Please note that all values here are machine-learned estimates of the indicated method's results, not actual calculations or measurements. Some random noise has been added.

Next is Se substituting for Si at the boundary between Si(111) and a film of Pd (remark: an idealized interface), where ML-predicted r2SCAN puts the bulk-to-interface segregation energy at -1.5 eV.
Here the segregation energy (minimum dopant energy over interface sites minus its energy within the semiconductor) for one W atom in an interstitial position located at the Si(111)/Al boundary (remark: an idealized interface) is given by ML-predicted r2SCAN as -3.0 eV.
Note on the C interstitial at the interface of ErSi on Ge(001) (remark: an idealized interface): energy of segregation (dopant at the optimal interface site minus dopant in the semiconductor) with ML-predicted r2SCAN is -2.8 eV.
For reference, the ML-predicted r2SCAN segregation energy per dopant atom for N substituting for Ge at the interface between TiGe2 and Ge(111) (remark: an idealized interface) is -3.2 eV.
Based on ML-predicted r2SCAN, the interface segregation energy for a substitutional B atom at an interface site in the WGe2/Si(001) stack (remark: an idealized interface) is estimated at -0.2 eV.
ML-predicted r2SCAN segregation energy (energy change on moving the dopant from inside the semiconductor to its most stable interface site) for IrSi (MnP type) on SiGe(001) with a single B atom replacing Si at the interface (remark: an idealized interface): about -0.1 eV.
